Zr3Ta2N4 in P21/m by ML-DFT-r2SCAN → formation energy -1.59 eV per atom